Surrogate-model predictions

compound, method, remark, separation work [J/m^2]
BaAg5(10-10) [P6/mmm] on a MoSe2(0001) [P63/mmc] substrate, surrogate r2SCAN+rVV10, this method failed a lab check: work of separation, 0.89
LaAlO3(11-20) [R-3c] on a Ta2O5(100) [C2/c] substrate, surrogate r2SCAN+rVV10, -, 1.32
I4/mmm Ba2ZrO4(001) on P42/mnm SnO2(100), surrogate r2SCAN+rVV10, -, 0.71
Fmmm Cs2P3(100) on Pnma Sr2Si(100), surrogate r2SCAN+rVV10, -, 0.39
CuGaS2(110) [I-42d] on a KCl(110) [Fm-3m] substrate, surrogate r2SCAN+rVV10, -, 0.37
HfB2(10-11) [P6/mmm] on a Cu3Au(111) [Pm-3m] substrate, surrogate r2SCAN+rVV10, -, 3.34
Pt2Te3(0001) [R-3m] on a TiSb2(101) [I4/mcm] substrate, surrogate r2SCAN+rVV10, -, 0.68
Pm-3n Nb3Ge(111) on Fm-3m Pt(111), surrogate r2SCAN+rVV10, -, 4.93
R-3c LaCuO3(01-12) on Fm-3m KF(100), surrogate r2SCAN+rVV10, this method failed a lab check: work of separation, 1.04
HfN(100) [Fm-3m] on a Bi12GeO20(100) [I23] substrate, surrogate r2SCAN+rVV10, this method failed a lab check: work of separation, 2.37
MgTa2O6(100) [P42/mnm] on an AuBr(001) [P42/ncm] substrate, surrogate r2SCAN+rVV10, -, 0.2
NbTe4(110) [P4/mcc] on a VIr3(100) [Pm-3m] substrate, surrogate r2SCAN+rVV10, -, 2.58